## interface of PbHfO<sub>3</sub> with Ba<sub>0.5</sub>Sr<sub>0.5</sub>Hf<sub>0.25</sub>Ti<sub>0.75</sub>O<sub>3</sub>, (001) orientation, at the in-plane lattice constant of SrSnO<sub>3</sub>
an ML model of a dielectric-dependent hybrid + spin-orbit coupling results
remark: this method failed a lab check
conduction band offset E<sub>c</sub>(Ba<sub>0.5</sub>Sr<sub>0.5</sub>Hf<sub>0.25</sub>Ti<sub>0.75</sub>O<sub>3</sub>) − E<sub>c</sub>(PbHfO<sub>3</sub>): -0.62 eV

## interface of β-(Al<sub>x</sub>Ga<sub>1−x</sub>)<sub>2</sub>O<sub>3</sub> (x = 0.25) with β-Al<sub>1.25</sub>In<sub>0.25</sub>Ga<sub>0.5</sub>O<sub>3</sub>, (001) orientation, at the in-plane lattice constant of β-AlIn<sub>0.25</sub>Ga<sub>0.75</sub>O<sub>3</sub>
an ML model of a dielectric-dependent hybrid + spin-orbit coupling results
remark: this method failed a lab check
conduction band offset E<sub>c</sub>(β-Al<sub>1.25</sub>In<sub>0.25</sub>Ga<sub>0.5</sub>O<sub>3</sub>) − E<sub>c</sub>(β-Al<sub>0.5</sub>Ga<sub>1.5</sub>O<sub>3</sub>): 0.27 eV

## interface of β-(Al<sub>x</sub>Ga<sub>1−x</sub>)<sub>2</sub>O<sub>3</sub> (x = 0.125) with β-(In<sub>x</sub>Ga<sub>1−x</sub>)<sub>2</sub>O<sub>3</sub> (x = 0.25), (010) orientation, at the in-plane lattice constant of β-In<sub>0.25</sub>Ga<sub>1.75</sub>O<sub>3</sub>
an ML model of a dielectric-dependent hybrid + spin-orbit coupling results
remark: this method failed a lab check
conduction band offset E<sub>c</sub>(β-In<sub>0.5</sub>Ga<sub>1.5</sub>O<sub>3</sub>) − E<sub>c</sub>(β-Al<sub>0.25</sub>Ga<sub>1.75</sub>O<sub>3</sub>): -0.63 eV

## interface of SrSnO<sub>3</sub> with CaZrO<sub>3</sub>, (001) orientation, at the in-plane lattice constant of SrTiO<sub>3</sub>
an ML model of a dielectric-dependent hybrid + spin-orbit coupling results
remark: this method failed a lab check
conduction band offset E<sub>c</sub>(CaZrO<sub>3</sub>) − E<sub>c</sub>(SrSnO<sub>3</sub>): 1.92 eV

## interface of BaTiO<sub>3</sub> with LaScO<sub>3</sub>, (001) orientation, at the in-plane lattice constant of SrTiO<sub>3</sub>
an ML model of a dielectric-dependent hybrid + spin-orbit coupling results
remark: this method failed a lab check
conduction band offset E<sub>c</sub>(LaScO<sub>3</sub>) − E<sub>c</sub>(BaTiO<sub>3</sub>): 2.81 eV

## NaSbO3/K0.5Ag0.5Nb0.75Sb0.25O3 on LaGaO3(001)
an ML model of a dielectric-dependent hybrid + spin-orbit coupling results
remark: this method failed a lab check
conduction band offset E<sub>c</sub>(K<sub>0.5</sub>Ag<sub>0.5</sub>Nb<sub>0.75</sub>Sb<sub>0.25</sub>O<sub>3</sub>) − E<sub>c</sub>(NaSbO<sub>3</sub>): 0.46 eV

## interface of LaAl<sub>x</sub>Y<sub>1−x</sub>O<sub>3</sub> (x = 0.75) with PbTi<sub>x</sub>Ge<sub>1−x</sub>O<sub>3</sub> (x = 0.75), (001) orientation, at the in-plane lattice constant of PrScO<sub>3</sub>
an ML model of a dielectric-dependent hybrid + spin-orbit coupling results
remark: this method failed a lab check
conduction band offset E<sub>c</sub>(PbTi<sub>0.75</sub>Ge<sub>0.25</sub>O<sub>3</sub>) − E<sub>c</sub>(LaAl<sub>0.75</sub>Y<sub>0.25</sub>O<sub>3</sub>): -2.68 eV

## YInO3/K0.5Na0.5NbO3 on BiAl0.25Sc0.75O3(001)
an ML model of a dielectric-dependent hybrid + spin-orbit coupling results
remark: this method failed a lab check
conduction band offset E<sub>c</sub>(K<sub>0.5</sub>Na<sub>0.5</sub>NbO<sub>3</sub>) − E<sub>c</sub>(YInO<sub>3</sub>): -1.96 eV

## interface of Ba<sub>0.5</sub>Pb<sub>0.5</sub>Hf<sub>0.5</sub>Ti<sub>0.5</sub>O<sub>3</sub> with KNbO<sub>3</sub>, (001) orientation, at the in-plane lattice constant of Sr<sub>0.5</sub>Pb<sub>0.5</sub>SnO<sub>3</sub>
an ML model of a dielectric-dependent hybrid + spin-orbit coupling results
remark: this method failed a lab check
conduction band offset E<sub>c</sub>(KNbO<sub>3</sub>) − E<sub>c</sub>(Ba<sub>0.5</sub>Pb<sub>0.5</sub>Hf<sub>0.5</sub>Ti<sub>0.5</sub>O<sub>3</sub>): -1.18 eV

## LaAl0.5Sc0.5O3/KNbO3 on LaScO3(001)
an ML model of a dielectric-dependent hybrid + spin-orbit coupling results
remark: this method failed a lab check
conduction band offset E<sub>c</sub>(KNbO<sub>3</sub>) − E<sub>c</sub>(LaAl<sub>0.5</sub>Sc<sub>0.5</sub>O<sub>3</sub>): -3.18 eV

## interface of YGa<sub>x</sub>Lu<sub>1−x</sub>O<sub>3</sub> (x = 0.25) with PbSnO<sub>3</sub>, (001) orientation, at the in-plane lattice constant of YSc<sub>0.25</sub>In<sub>0.75</sub>O<sub>3</sub>
an ML model of a dielectric-dependent hybrid + spin-orbit coupling results
remark: this method failed a lab check
conduction band offset E<sub>c</sub>(PbSnO<sub>3</sub>) − E<sub>c</sub>(YGa<sub>0.25</sub>Lu<sub>0.75</sub>O<sub>3</sub>): -2.60 eV

## interface of KTaO<sub>3</sub> with SrHf<sub>x</sub>Sn<sub>1−x</sub>O<sub>3</sub> (x = 0.5), (001) orientation, at the in-plane lattice constant of SrTiO<sub>3</sub>
an ML model of a dielectric-dependent hybrid + spin-orbit coupling results
remark: this method failed a lab check
conduction band offset E<sub>c</sub>(SrHf<sub>0.5</sub>Sn<sub>0.5</sub>O<sub>3</sub>) − E<sub>c</sub>(KTaO<sub>3</sub>): 2.84 eV

## interface of β-Al<sub>0.5</sub>In<sub>0.25</sub>Ga<sub>1.25</sub>O<sub>3</sub> with β-Al<sub>x</sub>In<sub>1−x</sub>GaO<sub>3</sub> (x = 0.75), (−201) orientation, at the in-plane lattice constant of β-Al<sub>1.5</sub>Ga<sub>0.5</sub>O<sub>3</sub>
an ML model of a dielectric-dependent hybrid + spin-orbit coupling results
remark: this method failed a lab check
conduction band offset E<sub>c</sub>(β-Al<sub>0.75</sub>In<sub>0.25</sub>GaO<sub>3</sub>) − E<sub>c</sub>(β-Al<sub>0.5</sub>In<sub>0.25</sub>Ga<sub>1.25</sub>O<sub>3</sub>): 0.28 eV

## interface of β-Ga<sub>2</sub>O<sub>3</sub> with β-(Al<sub>x</sub>Ga<sub>1−x</sub>)<sub>2</sub>O<sub>3</sub> (x = 0.125), (−201) orientation, at the in-plane lattice constant of β-In<sub>0.25</sub>Ga<sub>1.75</sub>O<sub>3</sub>
an ML model of a dielectric-dependent hybrid + spin-orbit coupling results
remark: this method failed a lab check
conduction band offset E<sub>c</sub>(β-Al<sub>0.25</sub>Ga<sub>1.75</sub>O<sub>3</sub>) − E<sub>c</sub>(β-Ga<sub>2</sub>O<sub>3</sub>): 0.17 eV

## interface of BaHf<sub>x</sub>Ge<sub>1−x</sub>O<sub>3</sub> (x = 0.75) with YSc<sub>x</sub>Lu<sub>1−x</sub>O<sub>3</sub> (x = 0.5), (001) orientation, at the in-plane lattice constant of BiScO<sub>3</sub>
an ML model of a dielectric-dependent hybrid + spin-orbit coupling results
remark: this method failed a lab check
conduction band offset E<sub>c</sub>(YSc<sub>0.5</sub>Lu<sub>0.5</sub>O<sub>3</sub>) − E<sub>c</sub>(BaHf<sub>0.75</sub>Ge<sub>0.25</sub>O<sub>3</sub>): 1.30 eV

## interface of SrSnO<sub>3</sub> with Ba<sub>x</sub>Sr<sub>1−x</sub>HfO<sub>3</sub> (x = 0.5), (001) orientation, at the in-plane lattice constant of Ba<sub>0.5</sub>Ca<sub>0.5</sub>HfO<sub>3</sub>
an ML model of a dielectric-dependent hybrid + spin-orbit coupling results
remark: this method failed a lab check
conduction band offset E<sub>c</sub>(Ba<sub>0.5</sub>Sr<sub>0.5</sub>HfO<sub>3</sub>) − E<sub>c</sub>(SrSnO<sub>3</sub>): 2.07 eV

## K0.5Na0.5TaO3/K0.5Na0.5NbO3 on KTaO3(001)
an ML model of a dielectric-dependent hybrid + spin-orbit coupling results
remark: this method failed a lab check
conduction band offset E<sub>c</sub>(K<sub>0.5</sub>Na<sub>0.5</sub>NbO<sub>3</sub>) − E<sub>c</sub>(K<sub>0.5</sub>Na<sub>0.5</sub>TaO<sub>3</sub>): -0.69 eV

## interface of β-(Al<sub>x</sub>Ga<sub>1−x</sub>)<sub>2</sub>O<sub>3</sub> (x = 0.75) with β-Ga<sub>2</sub>O<sub>3</sub>, (−201) orientation, at the in-plane lattice constant of β-In<sub>0.5</sub>Ga<sub>1.5</sub>O<sub>3</sub>
an ML model of a dielectric-dependent hybrid + spin-orbit coupling results
remark: this method failed a lab check
conduction band offset E<sub>c</sub>(β-Ga<sub>2</sub>O<sub>3</sub>) − E<sub>c</sub>(β-Al<sub>1.5</sub>Ga<sub>0.5</sub>O<sub>3</sub>): -1.16 eV

## interface of SrZr<sub>x</sub>Ge<sub>1−x</sub>O<sub>3</sub> (x = 0.75) with BaHf<sub>x</sub>Sn<sub>1−x</sub>O<sub>3</sub> (x = 0.75), (001) orientation, at the in-plane lattice constant of LaScO<sub>3</sub>
an ML model of a dielectric-dependent hybrid + spin-orbit coupling results
remark: this method failed a lab check
conduction band offset E<sub>c</sub>(BaHf<sub>0.75</sub>Sn<sub>0.25</sub>O<sub>3</sub>) − E<sub>c</sub>(SrZr<sub>0.75</sub>Ge<sub>0.25</sub>O<sub>3</sub>): 0.15 eV

## interface of Sr<sub>x</sub>Pb<sub>1−x</sub>TiO<sub>3</sub> (x = 0.5) with BaSnO<sub>3</sub>, (001) orientation, at the in-plane lattice constant of BaSnO<sub>3</sub>
an ML model of a dielectric-dependent hybrid + spin-orbit coupling results
remark: this method failed a lab check
conduction band offset E<sub>c</sub>(BaSnO<sub>3</sub>) − E<sub>c</sub>(Sr<sub>0.5</sub>Pb<sub>0.5</sub>TiO<sub>3</sub>): -0.83 eV

## interface of SrTiO<sub>3</sub> with K<sub>x</sub>Na<sub>1−x</sub>NbO<sub>3</sub> (x = 0.5), (001) orientation, at the in-plane lattice constant of LaInO<sub>3</sub>
an ML model of a dielectric-dependent hybrid + spin-orbit coupling results
remark: this method failed a lab check
conduction band offset E<sub>c</sub>(K<sub>0.5</sub>Na<sub>0.5</sub>NbO<sub>3</sub>) − E<sub>c</sub>(SrTiO<sub>3</sub>): -0.52 eV

## interface of β-Al<sub>x</sub>In<sub>1−x</sub>GaO<sub>3</sub> (x = 0.75) with β-(Al<sub>x</sub>Ga<sub>1−x</sub>)<sub>2</sub>O<sub>3</sub> (x = 0.375), (001) orientation, at the in-plane lattice constant of β-Al<sub>1.25</sub>Ga<sub>0.75</sub>O<sub>3</sub>
an ML model of a dielectric-dependent hybrid + spin-orbit coupling results
remark: this method failed a lab check
conduction band offset E<sub>c</sub>(β-Al<sub>0.75</sub>Ga<sub>1.25</sub>O<sub>3</sub>) − E<sub>c</sub>(β-Al<sub>0.75</sub>In<sub>0.25</sub>GaO<sub>3</sub>): 0.31 eV

## interface of La<sub>x</sub>Bi<sub>1−x</sub>InO<sub>3</sub> (x = 0.5) with Ca<sub>x</sub>Pb<sub>1−x</sub>SnO<sub>3</sub> (x = 0.5), (001) orientation, at the in-plane lattice constant of SrZrO<sub>3</sub>
an ML model of a dielectric-dependent hybrid + spin-orbit coupling results
remark: this method failed a lab check
conduction band offset E<sub>c</sub>(Ca<sub>0.5</sub>Pb<sub>0.5</sub>SnO<sub>3</sub>) − E<sub>c</sub>(La<sub>0.5</sub>Bi<sub>0.5</sub>InO<sub>3</sub>): -0.92 eV

## interface of K<sub>x</sub>Ag<sub>1−x</sub>NbO<sub>3</sub> (x = 0.5) with KNbO<sub>3</sub>, (001) orientation, at the in-plane lattice constant of LaScO<sub>3</sub>
an ML model of a dielectric-dependent hybrid + spin-orbit coupling results
remark: this method failed a lab check
conduction band offset E<sub>c</sub>(KNbO<sub>3</sub>) − E<sub>c</sub>(K<sub>0.5</sub>Ag<sub>0.5</sub>NbO<sub>3</sub>): -0.05 eV